Machine-learning estimates for real and hypothetical materials (not calculations):

ML-DFT-r2SCAN run on VCr2 in Fd-3m finished: optical absorption per unit volume of a small spherical particle in water between 400 and 700 nm = 7.3 μm²/μm³
ML-DFT-r2SCAN run on Ti3SiC2 in P63/mmc finished: optical absorption per unit volume of a small spherical particle in water between 400 and 700 nm = 13 μm²/μm³
ML-r²SCAN+rVV10 run on La2BiS in Cmm2 finished: optical absorption per unit volume of a small spherical particle in water between 400 and 700 nm = 13 μm²/μm³
ML-DFT-r2SCAN run on Hf6CN5 in C2/m finished: optical absorption per unit volume of a small spherical particle in water between 400 and 700 nm = 57 μm²/μm³
ML-DFT-r2SCAN run on MgCoIrGa in F-43m finished: optical absorption per unit volume of a small spherical particle in water between 400 and 700 nm = 20 μm²/μm³
ML-DFT-r2SCAN run on Ti5Al3 in P4/mmm finished: optical absorption per unit volume of a small spherical particle in water between 400 and 700 nm = 14 μm²/μm³
ML-DFT-r2SCAN run on Hf4Ir3Cu in I4/mmm finished: optical absorption per unit volume of a small spherical particle in water between 400 and 700 nm = 19 μm²/μm³
ML-DFT-r2SCAN run on Ni5Rh2Ge in I4/mcm finished: optical absorption per unit volume of a small spherical particle in water between 400 and 700 nm = 14 μm²/μm³
ML-DFT-r2SCAN run on Y6Cu2Ga in Immm finished: optical absorption per unit volume of a small spherical particle in water between 400 and 700 nm = 22 μm²/μm³
ML-DFT-r2SCAN run on La10Sc10Ga4C5O6 in P4mm finished: optical absorption per unit volume of a small spherical particle in water between 400 and 700 nm = 19 μm²/μm³
ML-DFT-r2SCAN run on La2Pt4GaAl in P-3m1 finished: optical absorption per unit volume of a small spherical particle in water between 400 and 700 nm = 20 μm²/μm³
ML-DFT-r2SCAN run on YZr2Cu in P4/mmm finished: optical absorption per unit volume of a small spherical particle in water between 400 and 700 nm = 18 μm²/μm³
ML-DFT-r2SCAN run on VPd5Se in P4/mmm finished: optical absorption per unit volume of a small spherical particle in water between 400 and 700 nm = 14 μm²/μm³
ML-DFT-r2SCAN run on Ca2MnGa3 in Cm finished: optical absorption per unit volume of a small spherical particle in water between 400 and 700 nm = 15 μm²/μm³
ML-DFT-r2SCAN run on HfTaMg2Si4 in P4mm finished: optical absorption per unit volume of a small spherical particle in water between 400 and 700 nm = 10 μm²/μm³
ML-DFT-r2SCAN run on Ba2AgIn7 in P-4m2 finished: optical absorption per unit volume of a small spherical particle in water between 400 and 700 nm = 14 μm²/μm³
ML-DFT-r2SCAN run on HfAgZnIn in F-43m finished: optical absorption per unit volume of a small spherical particle in water between 400 and 700 nm = 13 μm²/μm³
ML-DFT-r2SCAN run on ScIr5Ni6 in P2/m finished: optical absorption per unit volume of a small spherical particle in water between 400 and 700 nm = 11 μm²/μm³
ML-DFT-r2SCAN run on La12Al13Ga2Si in Cmmm finished: optical absorption per unit volume of a small spherical particle in water between 400 and 700 nm = 15 μm²/μm³
ML-r²SCAN+rVV10 run on Sc2Te2Se in Immm finished: optical absorption per unit volume of a small spherical particle in water between 400 and 700 nm = 11 μm²/μm³
ML-DFT-r2SCAN run on CrNbVMo in F-43m finished: optical absorption per unit volume of a small spherical particle in water between 400 and 700 nm = 9 μm²/μm³
ML-r²SCAN+rVV10 run on SrZnAs2 in P4/nmm finished: optical absorption per unit volume of a small spherical particle in water between 400 and 700 nm = 12 μm²/μm³
ML-DFT-r2SCAN run on La6Ru2Sb in C2/m finished: optical absorption per unit volume of a small spherical particle in water between 400 and 700 nm = 13 μm²/μm³
ML-DFT-r2SCAN run on CaY3Pd12 in P4/mmm finished: optical absorption per unit volume of a small spherical particle in water between 400 and 700 nm = 9 μm²/μm³